Approximate values from a learned model for known or invented materials (not calculations)

We ran ML-r²SCAN on CoZnSn (Cmcm) and found that its plasma frequency is 3.40 eV. We ran ML-GGA-PBEsol on tetragonal Hf2Mg4Sn3Pd4 (I4/mmm) and found that its energy of formation is -0.53 eV per atom. We ran ML-r2SCAN+rVV10 on the monolayer MoSe2/Td-WTe2 interface and found that its unrelaxed work of separation is 0.27 J/m². When the (0001) surface of rhombohedral Sc2Mn3Al3VCr6 (R3m) is calculated with ML-r²SCAN, the surface energy is 1.91 J/m². We ran ML-r2SCAN+rVV10 on glassy As25Ge34Se41 (remark: a learned potential made the glass) and found that its Young's modulus is 27.5 GPa. We ran ML-r²SCAN on amorphous Si95Y5 oxide (remark: a learned potential made the glass) and found that its formation energy is -2.95 eV/atom. When orthorhombic V4CrRh (Cmmm) is calculated with ML-r²SCAN, the predicted band gap is 0.00 eV. When the (110) surface of orthorhombic LiRhTi2O6 (Pmn2_1) is calculated with ML-r2SCAN+rVV10, the ionization potential is 6.02 eV. We ran ML-r²SCAN on the (20-21) surface of hexagonal GaFe2BO6 (P6_3/mmc) and found that its surface energy is 1.17 J/m². We ran ML-r²SCAN on tetragonal SiB2S (I-42d) (temperature: 300) and found that its mean lattice thermal conductivity with one isotope of each element at 300 K by the Boltzmann equation in r2SCAN is 120 W/(m K). When the monolayer GaS/HfN(100) interface is calculated with ML-r2SCAN+rVV10, the unrelaxed work of separation is 1.91 J/m². We ran ML-r²SCAN on a-HfO2 with a Cd3Ta metal gate (remark: a learned potential made the glass) and found that its unrelaxed work of separation is 0.85 J/m².